Surrogate-model predictions

| Compound | Method | Remark | Work of separation W_sep [J/m2] |
|---|---|---|---|
| tetragonal Ta₂Ni(110) grown on hexagonal Re(0001) | ML-r2SCAN+rVV10 | - | 5.66 |
| orthorhombic Ag₂BaSnSe₄(010) grown on tetragonal BaSe₃(100) | ML-r2SCAN+rVV10 | - | 0.49 |
| orthorhombic Ir₂Si(100) grown on body-centered cubic W(110) | ML-r2SCAN+rVV10 | - | 5.49 |
| cubic V₃Sb(100) grown on TiSi₂(001) [Cmcm] | ML-r2SCAN+rVV10 | - | 3.14 |
| hexagonal CdSe(101̄0) grown on NaCl-type KI(100) | ML-r2SCAN+rVV10 | - | 0.25 |
| A15 Nb₃Te(100) grown on tetragonal Ca₃BN₃(110) | ML-r2SCAN+rVV10 | this method failed a lab check: work of separation | 2.15 |
| tetragonal Cs₂HgO₂(101) grown on scheelite-type CaZnF₄(112) | ML-r2SCAN+rVV10 | - | 0.44 |
| cubic HfW₂(100) grown on hexagonal NbAu₂(112̄0) | ML-r2SCAN+rVV10 | - | 4.86 |
| film of Na(110) on BaWO₄(101) | ML-r2SCAN+rVV10 | this method failed a lab check: a work of adhesion's change between two substrates | 0.52 |
| cubic Ar(100) grown on rhombohedral LiRhO₂(0001) | ML-r2SCAN+rVV10 | - | 0.13 |
| α-GaGeTe(0001) grown on β-BaO₂H₂(001) | ML-r2SCAN+rVV10 | - | 0.28 |
| body-centered cubic Ta(110) grown on orthorhombic Au₂O₃(010) | ML-r2SCAN+rVV10 | this method failed a lab check: work of separation | 7.95 |
| rhombohedral Ni₃S₂(101̄1) grown on tetragonal Sr₃Ti₂O₇(001) | ML-r2SCAN+rVV10 | this method failed a lab check: work of separation | 1.12 |
| I4/m Ti5Te4(110) on Pnma ZrPtGe(100) | ML-r2SCAN+rVV10 | - | 2.02 |
| Pm-3m HoHg(110) on P-3m1 SrMg2As2(0001) | ML-r2SCAN+rVV10 | this method failed a lab check: work of separation | 1.3 |
| cubic CoSi₂(110) grown on double perovskite Ca₃WO₆(001) | ML-r2SCAN+rVV10 | this method failed a lab check: work of separation | 1.48 |